Machine-learning estimates, not calculations

We ran surrogate r²SCAN+rVV10 on the TiB(210)/Pd3S(001) interface and found that its interface separation energy is 3.5 J/m2.
We ran surrogate r²SCAN+rVV10 on the TiC(100)/NbRu(111) interface and found that its interface separation energy is 3.5 J/m2.
We ran surrogate r²SCAN+rVV10 on the MnPt(001)/bcc W(110) interface and found that its interface separation energy is 4.8 J/m2.
When Fd-3m PrPt2(111) on Cmc21 Mg2PN3(100) is calculated with surrogate r²SCAN+rVV10 (remark: this method failed a lab check: work of separation), the interface separation energy is 2 J/m2.
When Fm-3m Rh(100) on Pnma Ba3GeO(010) is calculated with surrogate r²SCAN+rVV10 (remark: this method failed a lab check: work of separation), the interface separation energy is 1.7 J/m2.
When the Zr(10-11)/NbP(103) interface is calculated with surrogate r²SCAN+rVV10, the interface separation energy is 4 J/m2.
When the KPrO2(10-14)/CuGaS2(110) interface is calculated with surrogate r²SCAN+rVV10, the interface separation energy is 0.7 J/m2.
When Pm-3m ScAl3(110) on P63mc PbI2(0001) is calculated with surrogate r²SCAN+rVV10 (remark: this method failed a lab check: work of separation), the interface separation energy is 0.5 J/m2.
We ran surrogate r²SCAN+rVV10 on Pm-3m TbZn(111) on P-3m1 BaMg2Sb2(0001) (remark: this method failed a lab check: work of separation) and found that its interface separation energy is 1.7 J/m2.
When the Co2Al9(011)/Al(100) interface is calculated with surrogate r²SCAN+rVV10, the interface separation energy is 2.3 J/m2.
When the ScAs(100)/CoGe(001) interface is calculated with surrogate r²SCAN+rVV10, the interface separation energy is 2.5 J/m2.
We ran surrogate r²SCAN+rVV10 on the Cs2S3(010)/SrCaSi(001) interface and found that its interface separation energy is 0.8 J/m2.